Within ML-r2SCAN+rVV10, Ag$_2$BaGeSeS$_3$ [P1] is found to have a single-crystal elastic constant C12 of 35 GPa.

Pb8AlRh3O16 [I-42m] was studied in ML-r2SCAN meta-GGA, where its single-crystal elastic constant C12 equals 61 GPa.

ZrSc4Nb3Ni [P4/nmm] was studied in ML-r2SCAN meta-GGA, where its single-crystal elastic constant C12 equals 70 GPa.

Within ML-r2SCAN meta-GGA, Zr6RhPt [P-3m1] is found to have a single-crystal elastic constant C12 of 97 GPa.

Within ML-r2SCAN meta-GGA, Pd72AuSi23 [P1] is found to have a single-crystal elastic constant C12 of 149 GPa.

NiMoO3 [P-1] was studied in ML-r2SCAN meta-GGA, where its single-crystal elastic constant C12 equals 150 GPa.

Ba3Ag2Ni4 [C2/m] was studied in ML-r2SCAN meta-GGA, where its single-crystal elastic constant C12 equals 34 GPa.

Within ML-r2SCAN meta-GGA, Ga$_4$Rh$_2$NiCa [R-3m] is found to have a single-crystal elastic constant C12 of 91 GPa.

SnBe$_2$SiAs$_4$ [I-4] was studied in ML-r2SCAN meta-GGA, where its single-crystal elastic constant C12 equals 48 GPa.

Nb$_3$Te$_2$ [I4/mmm] was studied in ML-r2SCAN+rVV10, where its single-crystal elastic constant C12 equals 80 GPa.

Within ML-r2SCAN meta-GGA, Rh$_3$FeCu$_4$ [Pmmm] is found to have a single-crystal elastic constant C12 of 179 GPa.

Within ML-r2SCAN meta-GGA, Ga$_2$MgHf [Fm-3m] is found to have a single-crystal elastic constant C12 of 71 GPa.